Estimated by a model fitted to DFT

crystal; method; remark; result
Cmcm BaPd(010)/Pnnm FeSe2(001) interface; ML-estimated r2SCAN+rVV10; this method failed a lab check: work of separation; interface separation energy 1.29 J m-2
P6322 Ni3N(0001) on Fd-3m HfMo2(111); ML-estimated r2SCAN+rVV10; -; interface separation energy 5.26 J m-2
Pm-3m TmMg(100) on P42/nmc HfO2(100); ML-estimated r2SCAN+rVV10; this method failed a lab check: work of separation; interface separation energy 1.99 J m-2
AgMg(110) on TiSi2(111) (C54 structure); ML-estimated r2SCAN+rVV10; this method has passed no lab check, and failed one on pairs that react; work of interfacial separation per unit area 1.61 J m-2
Fm-3m LaTe(100)/Fm-3m NaCl(100) interface; ML-estimated r2SCAN+rVV10; this method failed a lab check: work of separation; interface separation energy 0.24 J m-2
Pm-3m TiRu(110)/P3121 BeF2(10-11) interface; ML-estimated r2SCAN+rVV10; this method failed a lab check: work of separation; interface separation energy 1.2 J m-2
Ima2 Ba2In2O5(100)/Pnma YCuS2(100) interface; ML-estimated r2SCAN+rVV10; -; interface separation energy 2 J m-2
F-43m NbFeSb(110)/Fd-3m ZnFe2O4(100) interface; ML-estimated r2SCAN+rVV10; -; interface separation energy 2.56 J m-2